Provenance: each value below was estimated by a machine-learned model emulating the named method, and none was calculated or measured. Some random noise has been added.

Estimated segregation energy for the N-on-Si substitution at the Si(111) face beneath a layer of VGe2 (remark: an idealized interface) (ML-r2SCAN): -2.50 eV.
Applied to the Zr interstitial at the PtGe (MnP type)/Si(111) interface (remark: an idealized interface), ML-r2SCAN gives the segregation energy (energy change on moving the dopant from inside the semiconductor to its most stable interface site) as -2.0 eV.
Method: ML-r2SCAN; property: segregation energy (minimum dopant energy over interface sites minus its energy within the semiconductor); structure: one Fe atom in an interstitial position sitting between the TaGe2 (CrSi2 type) film and the Si(110) surface (remark: an idealized interface); value: -2.75 eV.
System: an extra Ag atom between lattice sites at the boundary between Si(001) and a film of Hf4CuSi4 (remark: an idealized interface); functional: ML-r2SCAN; best-site segregation energy: -2.8 eV.
Property: dopant segregation energy (best interface site relative to the semiconductor interior, negative if the interface is preferred); system: Cu (fcc) on Si(001) with the Cu interstitial at the interface (remark: an idealized interface); ML-r2SCAN value: -1.4 eV.
Entry for an interface between Ni2Ga3 (relaxed from COD 7221118) and Si(110) containing the W_i defect (remark: an idealized interface): ML-r2SCAN segregation energy (dopant energy at the best interface site minus that inside the semiconductor) = about -2.5 eV.
[ML-r2SCAN] The bulk-to-interface transfer energy (dopant energy at the best interface site minus that in the semiconductor) for a substitutional Zn atom sitting between the amorphous Y2Zr2O7 film and the Si3Ge(001) surface (remark: an idealized interface; a learned potential made the glass) is -1.0 eV.
For reference, the ML-r2SCAN dopant segregation energy (best interface site relative to the semiconductor interior, negative if the interface is preferred) for an extra Ti atom between lattice sites in the interfacial region of amorphous Hf0.5Zr0.5O1.45N0.36/Si(001) (remark: an idealized interface; a learned potential made the glass) is -3.1 eV.
ML-r2SCAN predicts the segregation energy per dopant atom for Mo on Si(111) with a single C interstitial at the interface (remark: an idealized interface) to be -2.55 eV.
In ML-r2SCAN, the interfacial dopant segregation energy associated with the PtAl2 (relaxed from COD 9009032)/Ge(001) heterointerface hosting Al on the Ge sublattice (remark: an idealized interface) is about -0.79 eV.
The ML-r2SCAN data give the dopant segregation energy for the Be_Si substitutional defect at the buried interface of amorphous Y0.8Ta0.2O1.7-covered SiGe3(001) (remark: an idealized interface; a learned potential made the glass) as about -0.25 eV.
For the segregation energy (final minus initial energy as the dopant leaves the semiconductor interior for the best interface site) of the Ni_i defect at the Si(110) face beneath a layer of Sr (fcc) (remark: an idealized interface), ML-r2SCAN yields -1.5 eV.
The ML-r2SCAN prediction for the interfacial segregation energy (energy at the preferred interface site, taking the semiconductor interior as zero) of an interstitial Ta atom at the interface that Si(110) forms with ErSi (CrB type) (remark: an idealized interface) is -1.5 eV.
Next is H at an interstitial site at the interface of Si(110) with an overlayer of Ti3Rh5 (remark: an idealized interface), where ML-r2SCAN puts the best-site segregation energy at -1.4 eV.
When substitutional Se on the Si site where CoSi meets SiGe(001) (remark: an idealized interface) is treated with ML-r2SCAN, the interface segregation energy (lowest-energy interface site minus semiconductor bulk site) is -1.7 eV.
